Learned estimates of DFT results (not simulated directly).

Formula  Symmetry  Case  Theory  Remark  Result
YAlSO6  P-31c  -  ML-r²SCAN  -  estimated Eg 5.5 eV
Nb6AgRhAu7  Amm2  -  ML-r²SCAN  -  estimated Eg 0.0 eV
1L-Sb2Te3/IrO2 (110) interface  -  -  ML-r²SCAN+rVV10  -  unrelaxed W_sep 1.4 J/m2
FeIn2SbO7  P-1, No. 2  (1 1 -1) face, from the bulk band edges  ML-HSE  -  ionization potential 7.9 eV
R-3m RbPrSe2(0001) on P21/c Bi2O3(10-1)  -  -  ML-r²SCAN+rVV10  this method failed a lab check  ideal work of separation (W_sep) 0.4 J/m2
Sc9Ga4W9O50  Fmmm, No. 69  -  ML-r²SCAN+U  -  bulk elastic modulus 175 GPa
monolayer ZrS3 on Zn(0001)  -  -  ML-r²SCAN+rVV10 with HSE06 band edges  this method failed a lab check  electron injection barrier 0.1 eV
Zr4Sc2Sn5Te5P10Pt4  P4/nmm, No. 129  -  ML-r²SCAN  -  bulk elastic modulus 73 GPa
BiBO3  Pnma, No. 62  -  ML-r²SCAN+rVV10  -  bulk elastic modulus 86 GPa
Sn4SbCd3  I4/mmm, No. 139  -  ML-r²SCAN  without LO-TO splitting  top zone-centre optical mode 127 cm⁻¹
In0.1875Al0.75Ga0.0625As0.375P0.625/In0.625Ga0.375As0.625P0.375 interface grown on In0.8125Ga0.1875As0.3125P0.6875(110)  -  -  ML-HSE06 with spin–orbit coupling  this method failed a lab check  electron barrier from In0.1875Al0.75Ga0.0625As0.375P0.625 into In0.625Ga0.375As0.625P0.375 -0.5 eV
CuS2O6F2  R-3, No. 148  -  ML-r²SCAN  -  estimated Eg 1.3 eV
Ag2AlBSe4  I-4, No. 82  Ga-for-B substitution, in the growth that favours it most  ML-r²SCAN+rVV10 with HSE06 band edges  further charges may be stable  defect formation energy with EF halfway between the VBM and CBM 0.1 eV
Ta3V3Cr3N7  P63/mmc, No. 194  (10-14) face  ML-r²SCAN  -  surface energy γ 2.4 J/m2
HfSnO4  Cmmm, No. 65  Na-for-Sn substitution, in the growth that favours it most  ML-r²SCAN with HSE06 band edges  further charges may be stable  defect formation energy with EF halfway between the VBM and CBM 2.9 eV
Cs2Ga2O(OH)6  Aea2, No. 41  -  ML-r²SCAN  -  effective hole mass 16 m_0
Pd5Sn3  Cmmm, No. 65  -  ML-r²SCAN  -  estimated Eg 0.0 eV
crystalline HfWC2/ZrO2  -  -  ML-r²SCAN  a learned potential made the glass  rigid work of separation 2.2 J/m2
P2UO6  P-31m  (10-11) surface  an ML model of the study of adsorption in HSE06 (starting from r²SCAN's structures)  -  hydrogen adsorption energy calculated with the HSE06 hybrid functional 0.1 eV
MnMo3  Fm-3m, No. 225  -  ML-GGA-PBEsol  -  bulk elastic modulus 266 GPa
La2CuNiO6  P4/mmm, No. 123  -  ML-r²SCAN+U  -  modulus of rigidity (G) 93 GPa
Ru3OsSi4  R-3m  (10-11) surface  ML-r²SCAN  -  surface energy γ 2.1 J/m2
CuAu (101) on AlF3 (10−10) (rhombohedral trifluoride structure)  -  -  ML-r²SCAN+rVV10  this method failed a lab check  separation work 0.2 J/m2
C2/c Ta2O5(110) on Pbam Bi2Al4O9(010)  -  -  ML-r²SCAN+rVV10 with HSE06 band edges  -  hole barrier from Ta2O5 into Bi2Al4O9 -0.2 eV
PbSn0.75Ti0.25O3/CaHfO3 interface grown on SrZrO3(001)  -  -  an ML model of a dielectric-dependent hybrid with spin–orbit coupling  this method failed a lab check  electron barrier from PbSn0.75Ti0.25O3 into CaHfO3 2.4 eV
a-Si15C11S74  -  -  ML-HSE  a learned potential made the glass  estimated E_gap (excl. tail states) 3.4 eV
1L-Bi2Te3/Pb (110) interface  -  -  ML-r²SCAN+rVV10  -  unrelaxed W_sep 0.5 J/m2
KAl2SnAs  P63mc, No. 186  (10-11) face  ML-r²SCAN+rVV10  -  surface energy γ 0.7 J/m2
SmRh2Si2  I4/mmm, No. 139  (0 0 1) face  ML-r²SCAN  -  surface energy γ 1.6 J/m2
a-SiO2/a-HfO2 heterostructure with a ternary oxide interlayer of 75 cation% Nd and 25 cation% Bi  -  -  ML-r²SCAN  a learned potential made the glass; this method failed a lab check; the HfO2 is largely crystalline  Vth shift -0.66 V
RhH3Se5  P212121, No. 19  -  ML-r²SCAN+rVV10  -  effective hole mass 1.9 m_0
Ti4AlC2  Cmcm  -  ML-r²SCAN  -  room-temperature resistivity 30 μΩ·cm